Machine-learning estimates for known or invented materials (not calculations):

Si/AlP0.9375Sb0.0625 on GaAs(001) by ML-HSE06 + SOC (remark: this method failed a lab check) => electron barrier from the first layer into the second 0.27 eV
TaNb (Pm-3m), (110) surface by an ML model of the study of adsorption in HSE06+D4 (starting from r²SCAN's structures) => adsorption energy of O by HSE06+D4 -2.79 eV